Machine-learning estimates for known or invented materials.

- Y2SiCu (P21/m): ML-DFT (r2SCAN) largest local spin moment inside an integration sphere 0.10 Bohr magnetons